Within ML-r²SCAN+rVV10 with HSE06 band edges, the Hf(10-10)/1L-BiOI contact (remark: this method failed a lab check) is found to have an n-type Schottky barrier of -0.70 eV. Within ML-r²SCAN+rVV10 with HSE06 band edges, the NbS2/1L-SnSe contact (remark: this method failed a lab check) is found to have an n-type Schottky barrier of 1.55 eV. the Cu3Au(111)/1L-InSe contact was studied in ML-r²SCAN+rVV10 with HSE06 band edges (remark: this method failed a lab check), where its n-type Schottky barrier equals 0.28 eV. Within ML-r²SCAN+rVV10 with HSE06 band edges, the Ni(100)/1L-ZrS2 contact (remark: this method failed a lab check) is found to have an n-type Schottky barrier of 0.54 eV. Within ML-r²SCAN+rVV10 with HSE06 band edges, the Cd(10-10)/1L-BiOCl contact (remark: this method failed a lab check) is found to have an n-type Schottky barrier of -0.29 eV. Within ML-r²SCAN+rVV10 with HSE06 band edges, the In(101)/1L-WSi2N4 contact (remark: this method failed a lab check) is found to have an n-type Schottky barrier of 0.76 eV. Within ML-r²SCAN+rVV10 with HSE06 band edges, monolayer ZrSe2 on In(001) (remark: this method failed a lab check) is found to have an n-type Schottky barrier of 0.24 eV. Within ML-r²SCAN+rVV10 with HSE06 band edges, the MoSi2(110)/1L-GeSe contact (remark: this method failed a lab check) is found to have an n-type Schottky barrier of 0.76 eV. Within ML-r²SCAN+rVV10 with HSE06 band edges, monolayer InSe on ZrSiS (remark: this method failed a lab check) is found to have an n-type Schottky barrier of 0.72 eV. Within ML-r²SCAN+rVV10 with HSE06 band edges, the TiN(100)/1L-GeS contact (remark: this method failed a lab check) is found to have an n-type Schottky barrier of 0.29 eV. Within ML-r²SCAN+rVV10 with HSE06 band edges, monolayer SnO on NiAl(110) (remark: this method failed a lab check) is found to have an n-type Schottky barrier of 1.41 eV. the Pd(100)/1L-MoSe2 contact was studied in ML-r²SCAN+rVV10 with HSE06 band edges (remark: this method failed a lab check), where its n-type Schottky barrier equals 0.99 eV.